Crystal	Symmetry	Case	Theory	ΔM_net [Bohr magnetons]
Mg3HfO5	C2/m, No. 12	neutral O vacancy, O-rich	ML-r2SCAN	0.0
MgCdTe2	I-42d, No. 122	neutral Te vacancy, Te-rich	ML-r2SCAN+rVV10	0.0
ZrTi2GeN	Cmcm, No. 63	neutral Zr vacancy, Zr-rich	ML-r2SCAN	0.0
chromic anhydride	P4/ncc, No. 130	neutral Cr vacancy, Cr-rich	ML-r2SCAN	0.4
Sc2TiRh5B2	P4/mbm, No. 127	neutral Ti vacancy, Ti-rich	ML-r2SCAN	0.0
Ba2CoMoO6	Fm-3m	neutral Co vacancy, Co-rich	ML-r2SCAN+U	3.1
Mg2Ru5Mo4	Pbam, No. 55	neutral Mo vacancy, Mo-rich	ML-r2SCAN	0.0
CrPH6NF3	C2	neutral F vacancy, F-rich	ML-r2SCAN+U+rVV10	1.0
MgV3O8	Iba2, No. 45	neutral Mg vacancy, Mg-rich	ML-r2SCAN+U	-2.8
LiTaSe2	R3m, No. 160	neutral Li vacancy, Li-rich	ML-r2SCAN+rVV10	0.3
MgS2O7	P21/c	neutral O vacancy, O-rich	ML-r2SCAN	0.0
Ba6AuN5	P63/mcm, No. 193	neutral Au vacancy, Au-rich	ML-r2SCAN	1.0
boron monoarsenide	P63mc, No. 186	neutral As vacancy, As-rich	ML-r2SCAN	0.9
Ba3Ag2As4	C2/m	neutral Ag vacancy, Ag-rich	ML-r2SCAN+rVV10	0.0
vanadium(IV) sulfide	C2/m, No. 12	neutral S vacancy, S-rich	ML-r2SCAN+rVV10	1.9
Ga7Se10	R32, No. 155	neutral Se vacancy, Se-rich	ML-r2SCAN	0.0
Ni5Ta4O15	P-3m1	neutral O vacancy, O-rich	ML-r2SCAN	0.0
Gd2O2(SO4)	C2/c, No. 15	neutral O vacancy, O-rich	ML-r2SCAN	0.0
Ra6NaY9Zn15Ag5	P-4m2, No. 115	neutral Ag vacancy, Ag-rich	ML-r2SCAN	0.0
Zr4SiGe3O16	Cmmm, No. 65	neutral Zr vacancy, Zr-rich	ML-r2SCAN	1.1
C16H12N2S	P-1, No. 2	neutral S vacancy, S-rich	ML-r2SCAN+rVV10	0.0
La24Ti11SnO60	Pm	neutral O vacancy, O-rich	ML-r2SCAN	0.0
Ac2WO6	Pmn21, No. 31	neutral O vacancy, O-rich	ML-r2SCAN	0.0
TiZn2Pt	P1, No. 1	neutral Pt vacancy, Pt-rich	ML-r2SCAN	0.0